ML-r2SCAN predicts that a largely disordered Pb₃Pt/a-Al₂O₃ gate stack (remark: a learned potential made the glass) has an unrelaxed W_sep of 0.3 J/m2.
ML-r2SCAN predicts that largely disordered Zr3Os on amorphous HfO2 (remark: a learned potential made the glass) has an unrelaxed W_sep of 3.9 J/m2.
ML-r2SCAN gives a crystalline Ru₃WC₄/a-Al₂O₃ gate stack (remark: a learned potential made the glass) an unrelaxed W_sep of 1.0 J/m2.
ML-r2SCAN gives a BaCo/a-SiO₂ gate stack (remark: a learned potential made the glass) an unrelaxed W_sep of 2.2 J/m2.
ML-r2SCAN predicts that a Ru₃Zr/a-SiO₂ gate stack (remark: a learned potential made the glass) has an unrelaxed W_sep of 1.7 J/m2.
ML-r2SCAN gives an Au₃Co/a-SiO₂ gate stack (remark: a learned potential made the glass) an unrelaxed W_sep of 0.1 J/m2.
ML-r2SCAN predicts that a largely disordered HfPt/a-ZrO₂ gate stack (remark: a learned potential made the glass) has an unrelaxed W_sep of 4.5 J/m2.
ML-r2SCAN predicts that largely disordered RhZr on amorphous ZrO2 with 2 O/nm² between them (remark: a learned potential made the glass) has an unrelaxed W_sep of 4.3 J/m2.
ML-r2SCAN predicts that an AlW/a-Al₂O₃ gate stack, with 4.5 O/nm² at the interface (remark: a learned potential made the glass) has an unrelaxed W_sep of 2.4 J/m2.
ML-r2SCAN gives a Cu₃Os/a-SiO₂ gate stack (remark: a learned potential made the glass) an unrelaxed W_sep of 0.5 J/m2.
ML-r2SCAN gives crystalline Cr3V on amorphous HfO2 with 7 O/nm² between them (remark: a learned potential made the glass) an unrelaxed W_sep of 3.0 J/m2.
ML-r2SCAN predicts that a WAl/a-HfO₂ gate stack (remark: a learned potential made the glass) has an unrelaxed W_sep of 2.2 J/m2.
ML-r2SCAN predicts that a largely disordered OsPb/a-Al₂O₃ gate stack (remark: a learned potential made the glass) has an unrelaxed W_sep of 0.4 J/m2.
ML-r2SCAN predicts that an AuOs/a-ZrO₂ gate stack, with 4.5 O/nm² at the interface (remark: a learned potential made the glass) has an unrelaxed W_sep of 2.3 J/m2.
ML-r2SCAN gives a largely disordered TaY/a-Al₂O₃ gate stack (remark: a learned potential made the glass) an unrelaxed W_sep of 4.4 J/m2.
ML-r2SCAN gives a LaSn/a-SiO₂ gate stack (remark: a learned potential made the glass) an unrelaxed W_sep of 1.7 J/m2.